C13H14O5 (P21) | ML-r2SCAN+rVV10 | electron effective mass m*: 8.3 m0
MnZrSe3 (C2/m) | ML-r2SCAN | electron effective mass m*: 0.63 m0
Ag2 Se3 Si1 Sr1 Te1 (Cm) | ML-r2SCAN+rVV10 | electron effective mass m*: 0.215 m0
Ce1 O4 Ra2 (Pbam) | ML-r2SCAN | electron effective mass m*: 32 m0
Eu1 Ge1 Li2 Se4 (I-42m) | ML-r2SCAN | electron effective mass m*: 0.49 m0
F6 Li2 Pd1 Sc1 (P-1) | ML-r2SCAN | electron effective mass m*: 8.4 m0
Na2MgSiSe4 (I-4) | ML-r2SCAN+rVV10 | electron effective mass m*: 0.34 m0
Tb3ReO7 (Amm2) | ML-r2SCAN | electron effective mass m*: 5.4 m0
B7 Cu3 F1 O13 (R3c) | ML-r2SCAN | electron effective mass m*: 27.4 m0
Cl24 Pa3 Sc2 V6 Zr1 (C2/m) | ML-r2SCAN+U+rVV10 | electron effective mass m*: 13.0 m0
Co1 S6 Sc3 (R-3) | ML-r2SCAN | electron effective mass m*: 1.66 m0
Cl1 N3 Pr6 S4 (Pnma) | ML-r2SCAN | electron effective mass m*: 1.37 m0
O5 Pd1 Ru1 Y1 (Pnnm) | ML-r2SCAN | electron effective mass m*: 2.37 m0
C35H27P3O2 (C2) | ML-r2SCAN+rVV10 | electron effective mass m*: 7.5 m0
Ir1 La2 O6 Rh1 (C2/m) | ML-HSE06 with spin-orbit coupling where it matters, over all directions | electron effective mass m*: 1.81 m0
As4 Co2 Hg1 O24 V2 (P1) | ML-r2SCAN+U | electron effective mass m*: 25.2 m0
Ag1 Ba1 In1 S1 Se2 (Cmcm) | ML-r2SCAN | electron effective mass m*: 0.238 m0
Al1 As4 Ga1 Ge1 Hg1 (Pc) | ML-r2SCAN | electron effective mass m*: 0.062 m0
K1 P1 Pt1 S2 (P21) | ML-r2SCAN, over all directions | electron effective mass m*: 0.85 m0
Ba5 Ge8 O21 (Aea2) | ML-r2SCAN | electron effective mass m*: 0.46 m0
Li2 S4 Sn1 Zn1 (C2/m) | ML-r2SCAN+rVV10 | electron effective mass m*: 0.46 m0
Ag2 Cd1 N1 Se3 Si1 (P21/c) | ML-r2SCAN | electron effective mass m*: 0.78 m0
Ge2 Hf1 N8 Sn1 Zn4 (Pmn21) | ML-r2SCAN | electron effective mass m*: 0.221 m0
Ba8 F2 O1 Sb4 (I4/mmm) | ML-r2SCAN+rVV10 | electron effective mass m*: 0.33 m0